Machine-learning estimates, not calculations

4H-SiC, P_Si substitutional defect directly beside a vacancy on the Si sublattice; surrogate HSE06; binding energy for all-neutral constituents: 2.51 eV
monoclinic HfO2, nearest-neighbor pair of carbon at a hafnium site and boron substituting for hafnium; ML-HSE06; binding energy (positive if they attract) (between neutral defects): 1.34 eV
Hf0.5Zr0.5O2 in hafnia's polar orthorhombic form, with Hf and Zr in alternate (001) planes, first-neighbour pair formed by W occupying one Hf site and an empty Hf lattice site; ML-predicted HSE06; energy gain upon W_Hf(-1) + v_Hf(-4) → W_Hf–v_Hf(-5): -0.36 eV
wurtzite GaN, Ca on Ga's site next to interstitial Co; ML-predicted HSE06; neutral-state association energy: 3.51 eV